Estimates, from a fitted model

Columns: ML-estimated band gap E_g [electron volts]; ML-estimated melting temperature [K]; ML-estimated coefficient of thermal conductivity [W/(m K)]; ML-estimated enthalpy of formation [eV atom⁻¹]; ML-estimated Young modulus [gigapascals]
SrCoSO: 1.4 1700 2.60 -1.85 88
CsZn4In4.6Ga0.4Te12: 1.6 1100 0.99 -0.53 37.4
Ba4Bi3S8Cl: 1.4 1400 0.59 -1.47 53
GaFeSe3: 1.2 1100 2.96 -0.58 51
HfP2S9: 2.4 860 1.69 -0.65 27.8
Sb2Ni4S9: 0.80 1000 2.99 -0.40 80
Ce0.1Fe0.9PbO2.62: 2.1 1300 2.62 -1.59 100
SnSbIrO6: 2.1 1700 15.9 -1.50 241
GaN0.6As0.4: 1.4 1600 14.4 -0.43 178
Al1.4Ga1.6Si0.0003N3: 4.5 2300 43.2 -1.17 299
EuCdGe0.6Sn0.4Se4: 2.0 1200 0.85 -1.07 44.9
Er2Si2O6.3Se0.7: 4.8 1900 3.09 -3.39 155
NdV2Cd2CoO10: 2.0 1500 1.99 -2.29 106
SnTe0.99Ge0.01: 0.22 1000 3.14 -0.31 59
GaTe3Tl4: 0.53 840 0.462 -0.33 32.0
Rb2MgGe3Se8 (P212121): 2.1 850 0.67 -0.80 27.4
PO2: 6.6 610 5.0 -2.17 43.7
O(NSiSe)2: 2.8 880 4.15 -1.00 48.6
IrS: 0.8 1700 32.4 -0.36 183
As5Se8: 1.9 650 1.40 -0.17 34.1
SrHoCuS3: 2.5 1600 1.57 -1.92 85
RbCo3(BiO3)4: 1.4 1200 1.83 -1.30 88
CeErTe3: 0.67 1700 0.78 -1.61 61
Rb2Hg3Ge2O8: 3.0 1000 1.25 -1.37 51